Answer: the room-temperature ML-estimated volume per atom of Ba3(MgSb2)2 is 34.3 Å^3.
-- ML-estimated mean atomic volume of K6Ge2O7 [P21/c, no. 14] is 18.5 Å^3
The ML-estimated bulk modulus of CdBi2 is roughly 33.6 GPa.
We note that HoP0.95As0.05O4 has an ML-estimated average atomic volume of 11.9 Å³.